Output of a DFT surrogate for materials that may not exist

calcium metagermanate in P-1, No. 2, Al_Ge defect by ML-DFT-HSE06 (remark: further charges may be stable) → acceptor ionization energy (0/-) 1.3 eV
YRhTiO5 in P21/c, (110) surface, from the bulk band edges by ML-DFT-r2SCAN → E_vac − E_VBM 5.4 eV
LiCrTePdO in Ibam, No. 72 by ML-DFT-r2SCAN → room-temperature resistivity 58 μΩ cm
Mg2Na3KBr8 in Cm, No. 8 by ML-r2SCANh → E_form -1.8 eV atom⁻¹
C7H7NO5U in P-1, No. 2, (001) surface, from the bulk band edges by ML-DFT-r2SCAN → E_vac − E_VBM 6.2 eV
Cu3Ta in Fm-3m, No. 225 by ML-DFT-r2SCAN → free-carrier plasma frequency 4.2 eV
SrAg2Se2O6 in C2/m, No. 12 by ML-DFT-r2SCAN → effective hole mass 2.4 m_0
P9H11ClCuSi6 in Pmn21 by ML-DFT-HSE06 → predicted VBM–CBM gap 3.0 eV
HgSn2F6 in Cmce, No. 64, (131) surface by ML-DFT-r2SCAN → E_vac − E_VBM 6.8 eV
CuMg2Ca2As3 in P63/mmc, No. 194 by ML-r2SCAN+rVV10 → E_form -1.1 eV atom⁻¹
Pb2KP5O15 in Pc, No. 7 by ML-PBEsol+U → static relative permittivity 12
lanthanum yttrium oxide in R3c, No. 161 by ML-DFT-r2SCAN → ε∞ 4.2
Sr6La4Ni4Sn5Pd6 in C2/c by ML-DFT-r2SCAN → free-carrier plasma frequency 1.8 eV
CuPd(110) on La2SiO5(−101) (X1 oxyorthosilicate structure) by ML-r2SCAN+rVV10 with HSE06 band edges → n-type barrier height 3.2 eV
AlCdON in Pmc21, No. 26 by ML-r2SCANh → ε∞ 4.5
GaTa3O9 in Pmma, O vacancy by ML-DFT-HSE06 (remark: further charges may be stable) → (+/0) CTL above the VBM 3.7 eV
Ti2Ge3Si in Pmma, No. 51, interchange of one Ge atom and one Si atom, charge: 0 by ML-DFT-r2SCAN → antisite pair formation energy (nearby sites) -0.1 eV
melt-quenched amorphous aluminum lanthanum oxynitride (Al0.89La0.11O1.018N0.321) by ML-r2SCAN+rVV10 (remark: a learned potential made the glass) → gravimetric density 3.6 g/cm³
largely disordered MgNi/a-ZrO2 gate stack by ML-DFT-r2SCAN (remark: a learned potential made the glass) → unrelaxed work of separation 3.2 J m-2
HfU3Tl2O12 in R-3m, No. 166, at T = 300 K by ML-DFT-r2SCAN → isotopically pure κph 1.2 W m⁻¹ K⁻¹
MgHfZn11 in C2/m, Mg and Zn on each other's sites, charge: 0 by ML-DFT-r2SCAN → antisite pair formation energy (nearby sites) 0.1 eV
Y3ScSi3 in Cc by ML-DFT-r2SCAN → free-carrier plasma frequency 1.5 eV
In2Ga2SnTe4 in C2, interstitial Mg by an ML model of the study of a defect (r2SCAN+rVV10, against HSE06's band edges) (remark: further charges may be stable) → E_f(defect) at EF = (EV + EC)/2 for the most favorable chemical potentials 1.5 eV
Al5Cu7Zr in Imm2, No. 44 by ML-DFT-r2SCAN → E_form -0.3 eV atom⁻¹
Li8As2Po in Immm, No. 71 by ML-DFT-HSE06 → predicted VBM–CBM gap 1.7 eV
boron antimonide in P63mc, No. 186 by ML-HSEsol → static relative permittivity 10
Ta2Sc6C7 in C2/m, No. 12, (10-1) surface by ML-DFT-r2SCAN → work function Φ 3.9 eV
SrCo2Si3 in Cmcm, (100) surface by ML-DFT-r2SCAN → γ_surf 1.2 J m-2
CaZn7Hf8F48 in R-3 by ML-PBE0 → predicted VBM–CBM gap 9.2 eV
Cu2HgGeS4(110) (I-42m) deposited on RbHoS2(11-20) (R-3m), lattice match 2 by ML-r2SCAN+rVV10 with HSE06 band edges (remark: 4f levels left out) → hole barrier from Cu2HgGeS4 into RbHoS2 0.6 eV
Ge5RuSe2S3 in Pmn21, No. 31, V_S⁰ defect, S-rich growth conditions by ML-r2SCAN+rVV10 → E_f 2.6 eV
Nb2YSbO9 in C2/c, No. 15 by ML-DFT-r2SCAN → effective hole mass 6 m_0